Learned estimates of DFT results for materials that may not exist (not first-principles results):

compound & space group & theory & predicted electronic band gap [eV] \\
\hline
Sr2HfScTaW3O14 & P-1 & ML-r2SCANh & 1.68 \\
TaPd2Se4 & Pnnm & ML-r2SCAN+rVV10 & 0.00 \\